Rough figures, taken from calculations and perturbed at random

crystal; space group; case; method; remark; result
ordered zinc-blende SiGe; -; La_{i} migration, q = +3; approximate r2SCAN; "In r2SCAN, at the highest saddle, a mostly empty level lies below the host's valence edge, so the defect may not quite hold this charge there; At the highest saddle the closed shell isn't the lowest electronic state"; 3D migration energy barrier Em 1.08 eV
2H-AlN; -; point defect Si_{Al}; approximate HSE06; -; Ec − ε(+1/-1) 0.43 eV
m-HfO2; -; point defect Mg_{Hf}; approximate HSE06; the host may rearrange around Mg_Hf(+1); ε(+1/0) − Ev 0.74 eV
HfZrO4; #7; nearest-neighbor F_{O}–Al_{Hf} pair, ordered arrangement of the alloy atoms; approximate HSE06; -; Ec − ε(0/-1) 0.58 eV
α-quartz SiO2; -; nearest-neighbor Na_{i}–N_{O} pair; approximate HSE06; "the host may rearrange around N_O–Na_i(-2); some electrons of N_O–Na_i(-2) may be the host's own; the host may rearrange around Na_i(-1)"; binding energy of the complex for N_{O}^{-1} + Na_{i}^{-1} → (N_{O}-Na_{i})^{-2} (positive means attraction) -0.4 eV
hexagonal GaN; -; nearest-neighbor Li_{i}–Ca_{Ga} pair; approximate HSE06; -; binding energy of the complex for Ca_{Ga}^{0} + Li_{i}^{+1} → (Ca_{Ga}-Li_{i})^{+1} (positive means attraction) 0.13 eV
hexagonal BN; -; diffusion of the C_{N}-v_{N} complex, q = 0; approximate r2SCAN; -; 3D migration energy barrier Em 6.25 eV
β-Si3N4; #176; nearest-neighbor H_{i}–Si_{N} pair; approximate HSE06; -; binding energy of the complex for neutral defects (positive means attraction) 3.2 eV
zinc-blende InP; #216; nearest-neighbor P_{In}–Be_{In} pair; approximate HSE06; -; Ec − ε(+1/0) 0.81 eV
2H-WSe2; -; nearest-neighbor v_{W}–Nb_{W} pair; approximate HSE06; -; binding energy of the complex for Nb_{W}^{-1} + v_{W}^{-1} → (Nb_{W}-v_{W})^{-2} (positive means attraction) 0.25 eV
InGaZnO4; #10; nearest-neighbor v_{In}–Hf_{In} pair, ordered arrangement of the alloy atoms; approximate HSE06; Hf_In–v_In can rearrange into a lower defect; binding energy of the complex for Hf_{In}^{+1} + v_{In}^{-2} → (Hf_{In}-v_{In})^{-1} (positive means attraction) 0.76 eV
3C-SiC; -; Hf_{i} migration, q = +4; approximate r2SCAN; -; 3D migration energy barrier Em 2.89 eV
Al2O3; R-3c; In migration by the interstitial mechanism, corundum, charge +1; approximate HSE06; -; [0 0 1] migration barrier 1.58 eV
ordered zinc-blende InGaAs2; -; Br_{i} migration, q = +1; approximate HSE06; -; 2D migration barrier in the (0 0 1) plane 0.91 eV
wurtzite ZnO; #186; nearest-neighbor v_{O}–Na_{Zn} pair; approximate HSE06; -; Ec − ε(+1/-1) 0.67 eV
bixbyite In2O3; Ia-3; vacancy of In next to a vacancy of O; approximate HSE06; -; binding energy of the complex for neutral defects (positive means attraction) 3.73 eV
diamond (C); -; nearest-neighbor S_{C}–B_{C} pair; approximate HSE06; -; ε(0/-1) − Ev 4.4 eV
zinc-blende GaP; -; Ca_{i} migration, q = +2; approximate r2SCAN; -; 3D migration energy barrier Em 2.04 eV
bixbyite Y2O3; -; B_{i} migration, q = +3; approximate r2SCAN; -; 3D migration energy barrier Em 2.46 eV
zinc-blende AlAs; #216; nearest-neighbor Si_{Al}–O_{As} pair; approximate HSE06; -; binding energy of the complex for n-type limit, EF = Ec (positive means attraction) 1.05 eV
beta-Ga2O3; #12; nearest-neighbor v_{Ga}–Be_{Ga} pair; approximate HSE06; "Be_Ga–v_Ga(0) can rearrange into a lower defect; Be_Ga–v_Ga can rearrange into a lower defect; v_Ga can rearrange into a lower defect"; binding energy of the complex for neutral defects (positive means attraction) 0.46 eV
diamond-cubic Ge; #227; nearest-neighbor B_{Ge}–Al_{Ge} pair; approximate HSE06; -; binding energy of the complex for Al_{Ge}^{-1} + B_{Ge}^{-1} → (Al_{Ge}-B_{Ge})^{-2} (positive means attraction) -0.33 eV
diamond cubic Si; -; nearest-neighbor Sb_{Si}–N_{Si} pair; approximate HSE06; -; binding energy of the complex for N_{Si}^{-1} + Sb_{Si}^{+1} → (N_{Si}-Sb_{Si})^{0} (positive means attraction) 1.23 eV
monoclinic ZrO2; -; diffusion of the Sr_{Zr}-v_{Zr} complex, q = -6; approximate r2SCAN; The guest and the vacancy have formal charges of one sign, so they may repel, and be kept together only by the definition; [0 1 0] migration barrier 3.54 eV